Rough figures, taken from calculations and perturbed at random.

As for the (B_Si + In_Si) complex in elemental silicon (Si), the trap depth Ec − Et (0/−) with approximate HSE06 comes out at 0.46 eV.
Applied to the (Al_In + N_O) complex in c-indium sesquioxide, approximate r2SCAN gives the trap level Et − Ev (2+/+) as 0.88 eV.
Going by approximate HSE06, the trap depth Ec − Et (0/−) for the (Cu_Zn + Li_Zn) complex in zinc(II) oxide (ZnO) should be 1.82 eV.
In the case of the (Li_Al + Li_Al) complex in aluminium nitride (AlN) (remark: the host may rearrange around Li_Al–Li_Al(0); Li_Al–Li_Al can rearrange into a lower defect), the E_bind (energy cost of separating the pair) for neutral pair from neutral constituents from approximate HSE06 is 1.5 eV.
This section concerns germanium in iridium at 600 K, whose ΔG_seg (bulk → GB) in approximate r2SCAN is about -1.08 eV.
